Learned estimates of DFT results.

Crystal & Space group & Theory & Bulk modulus [GPa] \\
\hline
orthorhombic Mg$_3$SrSn$_2$ & Cmcm & ML-r2SCAN & 40 \\
orthorhombic Th$_3$MoN$_6$ & Cmc2$_1$ & ML-r2SCAN & 150 \\
Co3Ni8IrSb12 & P-31m & ML-r2SCAN & 125 \\
orthorhombic Na$_3$Zn$_3$SbAs$_2$ & Cmme & ML-r2SCAN+rVV10 & 43 \\
tetragonal V$_3$Ir$_2$Pt & P4/mmm & ML-r2SCAN & 260 \\
orthorhombic ScTaPt$_2$ & Cmmm & ML-r2SCAN & 201 \\
tetragonal Zr$_2$FePdTe$_2$ & I$\bar{4}$2d & ML-r2SCAN & 131 \\
ScAlPdPtW4O16 & P21/c & ML-r2SCAN+U & 144 \\
Cs2MgTe2 & Cmc21 & ML-r2SCAN & 15 \\
orthorhombic Sr$_6$MgZn & Pmmm & ML-r2SCAN & 15 \\
tetragonal LaPtCaGa$_2$ & P4/nmm & ML-r2SCAN & 67 \\
orthorhombic Ba$_3$Mg$_{15}$Al$_{18}$Ir$_2$O$_{13}$ & Cmcm & ML-r2SCAN & 97 \\